formula, symmetry, system, functional, formation energy [eV]
SrSi(PO4)2, "C2/m, no. 12", "V_{O} (q = 0), in the oxygen-rich limit", ML-r²SCAN, 4.43
AlSnNbO6, "P42nm, no. 102", "V_{O} (q = 0), in the oxygen-rich limit", ML-r²SCAN, 4.50
Ca2BiCl, "P63/mmc, no. 194", "V_{Cl} (q = 0), in the chlorine-rich limit", ML-r²SCAN+rVV10, 4.52
AgGaGeS4, P1, "neutral Ag vacancy, Ag-rich", ML-r²SCAN+rVV10, 1.46
LuCuSe2, "P3m1, no. 156", "V_{Se} (q = 0), in the selenium-rich limit", ML-r²SCAN, 3.41
NaScGeO4, "P4122, no. 91", "V_{O} (q = 0), in the oxygen-rich limit", ML-r²SCAN, 4.85
CuRhO3, "R-3, no. 148", "V_{O} (q = 0), in the oxygen-rich limit", ML-r²SCAN, 2.52
Sc2Fe3Co, "P63/mmc, no. 194", "V_{Fe} (q = 0), in the iron-rich limit", ML-r²SCAN, 2.37
NiZn2, "P-62m, no. 189", "V_{Zn} (q = 0), in the zinc-rich limit", ML-r²SCAN+rVV10, 1.14
CaSe2, "C2/c, no. 15", "V_{Ca} (q = 0), in the calcium-rich limit", ML-r²SCAN+rVV10, 6.25
Sr2Te3Ge5, Ibam, "neutral Sr vacancy, Sr-rich", ML-r²SCAN, 3.60
GeNb3S6, "P63/mcm, no. 193", "V_{Ge} (q = 0), in the germanium-rich limit", ML-r²SCAN+rVV10, 0.35
YAl4, "I4/mmm, no. 139", "V_{Al} (q = 0), in the aluminum-rich limit", ML-r²SCAN, 0.15
Ba2TbSbO6, "Fm-3m, no. 225", "V_{O} (q = 0), in the oxygen-rich limit", ML-r²SCAN, 4.82
Ra3MgNb2O9, "P-3m1, no. 164", "V_{Mg} (q = 0), in the magnesium-rich limit", ML-r²SCAN, 9.40
Hf15SiO32, "P-4m2, no. 115", "V_{O} (q = 0), in the oxygen-rich limit", ML-HSE06, 5.84
Cd5Po4Se, P3m1, "neutral Cd vacancy, Cd-rich", ML-r²SCAN+rVV10, 1.77
VGa2PO8, Cmm2, "neutral O vacancy, O-rich", ML-r²SCAN+rVV10, 2.65
Cs2VSe3, C2/m, "neutral Cs vacancy, Cs-rich", ML-r²SCAN+rVV10, 3.09
GdAlTe3, "Pnma, no. 62", "V_{Te} (q = 0), in the tellurium-rich limit", ML-HSE06+D3, 2.54
NaLi3I3BrO12, "Pba2, no. 32", "V_{I} (q = 0), in the iodine-rich limit", ML-r²SCAN, 3.77
LaSbS2, "P-3m1, no. 164", "V_{S} (q = 0), in the sulfur-rich limit", ML-r²SCAN, 2.30
Ho2Mo2N3, "C2/m, no. 12", "V_{N} (q = 0), in the nitrogen-rich limit", ML-r²SCAN, 3.01
GeMo2N4, Fdd2, "neutral Mo vacancy, Mo-rich", ML-r²SCAN, 5.11
Nb3AlC, "Cmcm, no. 63", "V_{Nb} (q = 0), in the niobium-rich limit", ML-r²SCAN, 3.71
Ho3Ni2Sn3, "Cmcm, no. 63", "V_{Ho} (q = 0), in the holmium-rich limit", ML-r²SCAN, 3.15
Na2CuSb, P63/mmc, "neutral Sb vacancy, Sb-rich", ML-r²SCAN, 3.65
Sb3Se4, "C2/m, no. 12", "V_{Sb} (q = 0), in the antimony-rich limit", ML-r²SCAN, -0.71
PdTi39N40, "Cm, no. 8", "V_{N} (q = 0), in the nitrogen-rich limit", ML-r²SCAN, 0.37
cubic CaF2, -, "V_{Ca} (q = 0), in the calcium-rich limit", ML-r²SCAN, 14.99
CaLaGaMoO6, "Pc, no. 7", "V_{O} (q = 0), in the oxygen-rich limit", ML-r²SCAN+U, 5.16
LaC2, "I4/mmm, no. 139", "V_{La} (q = 0), in the lanthanum-rich limit", ML-r²SCAN, 4.28